Calculated results with some random noise added

| crystal | space group | case | method | remark | result |
|---|---|---|---|---|---|
| HfZrO4 | Pc | complex of the C-on-O substitution and substitutional N on the O site at nearest-neighbour separation, an ordered alloy | approximate HSE06 | the host may rearrange around C_O–N_O(+7); C_O–N_O(+7) may not be converged; the host may rearrange around C_O(+6); C_O(+6) may not be converged; a level of C_O–N_O may be missing | stabilization energy of the pair in C_O(+6) + N_O(+1) → C_O–N_O(+7) 0.55 eV |
| m-HfO2 | - | complex of S on the O site and Ti replacing a Hf atom | approximate HSE06 | - | association energy for S_O(+4) + Ti_Hf(0) → S_O–Ti_Hf(+4) 1.71 eV |
| α-Al2O3 | - | extra H atom between lattice sites and N on the O sublattice side by side | approximate HSE06 | - | complex binding energy, N_O(0) + H_i(+1) → N_O–H_i(+1) 0.16 eV |
| 4H-SiC | - | Al on Si's site | approximate HSE06 | - | transition level for 0/-1 relative to the VBM 0.08 eV |
| alpha-quartz SiO2 | P3221 | vacancy of Si next to interstitial H | approximate HSE06 | v_Si(-3) may not be converged | fixed-charge binding energy for v_Si(-3) + H_i(+1) → v_Si–H_i(-2) 5.53 eV |